Rough figures, taken from calculations and perturbed at random

crystal, space group, system, method, remark, result
4H-SiC, -, silicon divacancy (VSi–VSi), approximate HSE06, v_Si–v_Si(-1) can rearrange into a lower defect; the host may rearrange around v_Si–v_Si(-1); v_Si can rearrange into a lower defect, binding energy Eb for (V_{Si}–V_{Si}) (q = -1) from V_{Si} (q = -1) + V_{Si} (q = 0) (> 0 is attractive) 0.62 eV
β-Ga2O3, C2/m, N on O's site next to a vacancy of Ga, approximate HSE06, N_O–v_Ga can rearrange into a lower defect; v_Ga can rearrange into a lower defect, binding energy Eb for (N_{O}–V_{Ga}) (q = -3) from N_{O} (q = 0) + V_{Ga} (q = -3) (> 0 is attractive) -0.18 eV
α-Al2O3, R-3c, N on O's site next to Y on Al's site, approximate HSE06, -, binding energy Eb for Fermi level at the conduction band minimum (> 0 is attractive) -0.65 eV
hexagonal La2O3, P-3m1, Hf on La's site next to interstitial O, approximate HSE06, -, binding energy Eb for (Hf_{La}–O_{i}) (q = +2) from Hf_{La} (q = +1) + O_{i} (q = +1) (> 0 is attractive) 0.21 eV
wurtzite GaN, P63mc, carbon–lithium complex (CN–LiGa), approximate HSE06, C_N–Li_Ga can rearrange into a lower defect, binding energy Eb for (C_{N}–Li_{Ga}) (q = +1) from C_{N} (q = +1) + Li_{Ga} (q = 0) (> 0 is attractive) 3.06 eV
h-BN, P63/mmc, aluminum–oxygen complex (AlB–ON), approximate HSE06, -, binding energy Eb for (Al_{B}–O_{N}) (q = 0) from Al_{B} (q = 0) + O_{N} (q = 0) (> 0 is attractive) 1.98 eV
monoclinic ZrO2, P21/c, N on O's site next to Si on Zr's site, approximate HSE06, -, binding energy Eb for Fermi level in the middle of the gap (> 0 is attractive) 0.34 eV
cubic GaAs, -, silicon–zinc complex (SiAs–ZnGa), approximate HSE06, -, binding energy Eb for neutral defects (> 0 is attractive) 0 eV